Estimates for ideal, clean interfaces

YGe3 (001)/V3Sn (111) interface / ML-estimated r2SCAN+rVV10 / ideal work of separation 3.39 J/m^2
Sn (100)/TaP (101) interface / ML-estimated r2SCAN+rVV10 / ideal work of separation 2 J/m^2